Machine-learning estimates for real and hypothetical materials:

With ML-r2SCAN, we obtain for a-Si₂₁.₄Mg₁₉O₅₅.₅N₄.₂ (remark: a learned potential made the glass) a ΔE_form of -2.78 eV/atom.

Calculations on MgZn₂Cu₄NiO₈ (space group No. 10) with ML-r²SCAN+U yield a bulk modulus B of 159 GPa.

Calculations on Cr incorporated on the Na sublattice (CrNa) in Na₂AuBi (space group No. 63) with ML-HSE06 (remark: further charges may be stable) yield a (+/0) thermodynamic transition level above the valence band edge of 0.25 eV.

Calculations on the Ag₃PSe₄ (101̄) surface (space group No. 15) (from the bulk band edges) with ML-r2SCAN yield a VBM depth below vacuum of 5.35 eV.

With ML-r²SCAN+rVV10, we obtain for Cs₂Zn₂S₃ (space group No. 12) a bulk modulus B of 31.7 GPa.

With an ML model of the study of a defect (r²SCAN, against HSE06's band edges), we obtain for the B interstitial (Bᵢ) in La₃Ga₅O₁₂ (lanthanum gallium garnet) (space group No. 230) (remark: further charges may be stable) an E_f(defect) at EF = (EV + EC)/2 for the most favorable chemical potentials of 0.69 eV.

With ML-r²SCAN+rVV10, we obtain for GeOS (space group P4/nmm) an average LTC at 300 K excluding isotope scattering, from r2SCAN Boltzmann transport calculations of 18.9 W m-1 K-1.

Calculations on a-ITZO (Sn:Zn:In = 81:14:5) with ML-r²SCAN+rVV10 (remark: a learned potential made the glass) yield a per-atom formation energy of -1.72 eV/atom.